# A fitted model's guesses

Q: What does ML-r2SCAN+U give for the (10-1) surface of MgCrF5 (space group C2/c) (from the bulk band edges)?
A: The valence band maximum below the vacuum level is 8.09 eV.

Q: What does ML-r²SCAN give for the (110) face of YAg₃O₄ (space group Pm3̄n, cubic)?
A: The γ_surf is 0.78 J/m2.